A machine-learned model estimated all of the following values to approximate the stated functional; they are not calculations or measurements. Some random noise has been added.

For one Au atom in an interstitial position added to the vacancy-dopant cluster ZnV in silicon, the trapping energy (energy released when the neutral cluster binds one more neutral interstitial) expected from estimated HSE06 is 4.9 eV.
This section concerns germanium containing one Fe atom in place of a host Ge atom and a single Cu interstitial as nearest neighbours, whose neutral-pair binding energy (positive when the pair is more stable than its separate neutral parts) in estimated HSE06 is 1.9 eV.
The table lists the estimated HSE06 defect-pair binding energy for substitutional Ba on the Si site in the first coordination shell of the Ag-on-Si substitution in silicon (remark: all defects neutral) as about 1.5 eV.
In the case of the 1NN complex of one O atom in an interstitial position with an extra Nb atom between lattice sites in germanium, the binding energy (separated minus paired, all defects neutral) from estimated HSE06 is about 0.56 eV.
If you need the neutral-pair binding energy (positive when the pair is more stable than its separate neutral parts) for one Y atom in place of a host Si atom next to a single Zn atom replacing Si in SiGe, ordered as zinc blende (the real alloy is random), estimated HSE06 gives about 0.5 eV.
At the estimated HSE06 level, the neutral-interstitial binding energy for the Au_i defect trapped by a vacancy decorated with three Se on adjacent substitutional sites in Si (Fd-3m) is about 3.0 eV.
Applied to Sn substituting for Ge adjacent to the Ti interstitial in Ge, estimated HSE06 gives the pair dissociation energy (energy needed to split the neutral pair into isolated neutral defects) as 0.5 eV.
For reference, the estimated HSE06 neutral binding energy (referenced to the two isolated neutral defects, positive if pairing is favoured) for the Mn interstitial as a nearest neighbour of Cu on the Ge sublattice in SiGe (F-43m) is about 1.9 eV.
For the binding energy for a single Hf atom replacing Si immediately neighbouring Ni substituting for Si in SiGe (remark: all defects neutral), the estimated HSE06 value is 0.65 eV.
Within estimated HSE06, the interstitial trapping energy (energy before capture minus energy after, neutral charge states throughout) for the Ag interstitial added to a single BV defect in silicon comes to about 4.8 eV.
Question: For one Ca atom in place of a host Ge atom and a single Hf atom replacing Si on neighbouring sites in SiGe, what is the pair stabilization energy (energy saved by combining two neutral defects into a neutral complex) in estimated HSE06? Answer: 2.51 eV.
The estimated HSE06 prediction for the defect-pair binding energy (all species neutral, positive for attraction) of a defect pair in SiGe (F-43m) with a single Bi atom replacing Si next to interstitial B is 0.1 eV.
Applied to the 1NN complex of one F atom in place of a host Ge atom with Ni on the Ge sublattice in Ge (Fd-3m), estimated HSE06 gives the pair stabilization energy (energy saved by combining two neutral defects into a neutral complex) as 1.3 eV.
Within the estimated HSE06 approximation, the pair dissociation energy (energy needed to split the neutral pair into isolated neutral defects) for a defect pair in Si (Fd-3m) with a substitutional Pt atom next to substitutional La on the Si site takes the value 1.7 eV.
The estimated HSE06 prediction for the binding energy of C at an interstitial site directly beside B at an interstitial site in Ge (remark: all defects neutral) is 3.5 eV.
For Na on a host lattice site as a nearest neighbour of an extra C atom between lattice sites in Si, the defect binding energy (pair and separate parts all uncharged, positive means bound) at the estimated HSE06 level of theory is about 3.5 eV.
